Estimates, from a fitted model

For each compound: ML-estimated band-gap energy [eV]; ML-estimated atomic volume [Å³ per atom]; ML-estimated formation enthalpy [eV per atom]
monoclinic B2 Cu2 Se7 [C2/c, no. 15], 1.52 20.6 -0.19
O3 P1 S2 Si1 Tb3, 2.07 16.87 -2.79
Al4 B14 Sr6 Te33, 1.35 28.2 -0.45
Ge0.04Pb0.96Se0.9S0.1, 0.26 28.3 -0.48
CsNbPbO4, 3.75 19.88 -2.26
LaMg2MnH7, 1.73 10.10 -0.42
Ba5Sm4Se1.6Te2.4S7, 2.08 30.7 -2.27
neodymium zirconium oxide Nd2ZrO5, 4.70 14.77 -3.80